orthorhombic Y-Rh-Al-Sn compound Y₃Rh₃AlSn₂ (Amm2, No. 38) | ML-r2SCAN | Im ε_inter at ħω = 1.25 eV: 21
monoclinic Cr-Mn compound Cr₅Mn (C2/m, No. 12) | ML-r2SCAN | Im ε_inter at ħω = 1.25 eV: 19
orthorhombic niobium zinc carbide Nb₃ZnC (Cmcm, No. 63) | ML-r2SCAN | Im ε_inter at ħω = 1.25 eV: 30
monoclinic Zr-Ta-Nb compound ZrTa₂Nb₃ (C2/m, No. 12) | ML-r2SCAN | Im ε_inter at ħω = 1.25 eV: 23